Q: What does ML-r2SCAN give for tetragonal La3NbAs3W2N3 in I-4m2?
A: The cohesive energy with SOC is 5.86 eV atom⁻¹.